Predictions of a model fitted to DFT for materials that may not exist (not first-principles results).

LaAg7Al5 (space group Imm2) by ML-r²SCAN → modulus of elasticity in shear 41.2 GPa
Sc14Ti2Sb8Te9 (space group P3m1) by ML-r²SCAN → modulus of elasticity in shear 41.0 GPa